Estimates, from a fitted model

ML-estimated formation enthalpy [eV/atom]
fluorite-type PuH2 | -0.61
NpClO5 (Pna21) | -1.60
uranium zinc oxide (U3Zn2O11) | -2.88
Rb2NaPuCl6 | -2.34
thorium boride (ThB8) | -0.42
U0.73Si2.27O6 | -3.23
rubidium lithium plutonium chloride (Rb2LiPuCl6) | -2.34
U5Pb24 | -0.13
UWCO7 | -2.40
NpSi3C4 | -0.38
strontium scandium uranium oxide (Sr2Sc6UO14) | -3.74
PoSe2 | -0.07
strontium thorium sulfide (SrThS3) | -2.32
manganese thorium sulfide (Mn2ThS6) | -1.24
PuMn12 | -0.06
Lu2ThGeO7 | -3.47
NpH8Te8 (C2/c, #15) | -0.18
plutonium carbide (Pu2C) (P-31m, #162) | -0.28
americium sulfide (Am2S3) | -2.18
UAg2Ge2Pb6O14 | -1.58
zirconium thorium bromide (Zr0.8Th0.2Br3.23) | -1.68
protactinium niobium arsenide (PaNb6As6) | -0.76
sodium neptunium sulfide (Na4NpS5) (I4/m, #87) | -1.44
K5U4NO17 | -2.82
PuH8O8 (C2/c, #15) | -1.29
Th2Ir intermetallic | -0.74
copper sodium uranium sulfide (CuNa14US11) | -1.32
americium iodide (AmI3) (P6_3/m, #176) | -1.49
PuP12 | -0.31
Dy2US4O14 | -2.38
UTl intermetallic | -0.03
U3Mo2Br6O12 | -2.31